Ge<sub>4</sub>Mg<sub>8</sub>O<sub>24</sub>TiZr<sub>3</sub> (Pm-3m, no. 221) by ML-PBE0 → optical dielectric constant 3.67
Ca<sub>3</sub>LaRh (C2/m, no. 12) by ML-DFT (PBEsol) → G 12.8 GPa
Bi4IrO9 (R-3c) by ML-DFT (r2SCAN) → bulk modulus B<sub>0</sub> 87 GPa
RbZrF5·H2O (P21/c) by ML-DFT (r2SCAN) → estimated electronic band gap 6.89 eV
Al<sub>4</sub>BaO<sub>7</sub> (Pmn2<sub>1</sub>, no. 31), Al-on-O antisite defect by ML-r2SCAN with HSE06 band edges (remark: further charges may be stable) → trap level E<sub>t</sub> − E<sub>v</sub> (0/1-) 4.79 eV
GaN with an amorphous Dy<sub>0.8</sub>Al<sub>0.2</sub>O<sub>1.09</sub>N<sub>0.27</sub> overlayer by ML-r2SCAN with hybrid band edges (remark: a learned potential made the glass; this method failed a lab check; 4f levels left out) → conduction-band offset ΔE<sub>c</sub> (barrier for electrons) 1.25 eV
Sr4Ta2TeO12 (R3m), Ta vacancy by ML-DD-RSH-CAM (remark: further charges may be stable) → trap level E<sub>t</sub> − E<sub>v</sub> (1+/0) 1.64 eV
Ba3Cu2As4 (C2/m) by ML-r2SCAN+rVV10 → Drude plasma frequency 1.52 eV
scandium oxide fluoride (ScOF) (P4<sub>2</sub>/m, no. 84) by ML-DFT (r2SCAN) (remark: without LO-TO splitting) → highest Γ-point phonon frequency 659 1/cm
Ra18Y2Os7N18O9 (R-3) by ML-DFT (r2SCAN) → G 32.6 GPa
Na<sub>4</sub>Se<sub>3</sub>TeTi (P2<sub>1</sub>, no. 4) by ML-r2SCAN+rVV10 → G 9.0 GPa
Al<sub>2</sub>Pt<sub>3</sub>Ta (P4/mmm, no. 123) by ML-DFT (r2SCAN) → formation enthalpy -0.94 eV per atom
Ba3LaPt2O9 (C2/c) by ML-hybrid DFT (HSE06) → estimated electronic band gap 0.04 eV
amorphous In55Zn36W9 oxide by ML-r2SCAN+rVV10 (remark: a learned potential made the glass) → mass density 6.64 g/cm3
Ag<sub>4</sub>BiSr (F-43m, no. 216) by ML-DFT (r2SCAN) → formation enthalpy -0.23 eV per atom
Cd2OS (P4122) by ML-r2SCAN+rVV10 → formation enthalpy -0.96 eV per atom